Read every value below as a machine-learned estimate of what the stated method would give, not as a calculation or measurement. Some random noise has been added.

If you need the binding energy (energy released when two neutral defects form a neutral pair) for the nearest-neighbour pair of the Co_Si substitutional defect and Zn on the Si sublattice in silicon, ML-estimated HSE06 gives about 0.55 eV.
In ML-estimated HSE06, the neutral-pair binding energy associated with interstitial Ti and substitutional C on the Si site in adjacent positions in the Si lattice is 0.4 eV.
For a system consisting of the Na_i defect attached to the vacancy-dopant cluster As4V in Si (Fd-3m) (remark: all defects neutral), the ML-estimated HSE06 binding energy of the added interstitial is 2.56 eV.
[ML-estimated HSE06] The neutral-interstitial binding energy for a monovacancy with four C substituted in its first shell in Ge after capturing one Al atom in an interstitial position is 5.9 eV.
